These calculated values have been blurred a little, so none is exact.

This section concerns the Y-Zr pair ($\mathrm{Y_{Al}}$–$\mathrm{Zr_{Al}}$) in alpha-Al$_2$O$_3$ (R$\bar{3}$c, no. 167) (remark: some electrons of Y_Al–Zr_Al(-2) may be the host's own; some electrons of Y_Al–Zr_Al(-3) may be the host's own), whose transition level below conduction band (-2/-3) in approximate HSE06 is 0.47 eV.
Within approximate HSE06, the transition level below conduction band (+2/+1) for the Be-vacancy pair ($\mathrm{Be_{Al}}$–$\mathrm{V_{N}}$) in AlN comes to about 4.3 eV.
In this work, the transition level below conduction band (+1/-1) for a H interstitial in β-Si$_3$N$_4$ (P6$_3$/m, no. 176) at the approximate HSE06 level is 2.53 eV.
Checked the approximate HSE06 transition level below conduction band (0/-4) for the Sr-vacancy pair ($\mathrm{Sr_{La}}$–$\mathrm{V_{Al}}$) in rhombohedral LaAlO$_3$ (remark: the host may rearrange around Sr_La–v_Al(0)) and got 4.5 eV.
Within approximate HSE06, the transition level below conduction band (+1/-1) for Ge on Si's site next to interstitial Cu in α-quartz SiO2 (P3221) (remark: the host may rearrange around Ge_Si–Cu_i(-1)) comes to about 2.77 eV.
Checked the approximate HSE06 transition level below conduction band (-1/-2) for the vacancy-H pair ($\mathrm{V_{O}}$–$\mathrm{H_{i}}$) in baddeleyite (ZrO$_2$) and got -0.12 eV.
For reference, the approximate HSE06 transition level below conduction band (0/-1) for the F-W pair ($\mathrm{F_{S}}$–$\mathrm{W_{Mo}}$) in 2H-MoS$_2$ is about 0.22 eV.
The entry for the La-N pair ($\mathrm{La_{Hf}}$–$\mathrm{N_{O}}$) in o-HfO$_2$ (Pca2$_1$, no. 29) (remark: La_Hf–N_O(+4) has rearranged away from the named sites; La_Hf–N_O(+4) may not be converged) records the approximate HSE06 transition level below conduction band (+4/+2) as 5.3 eV.
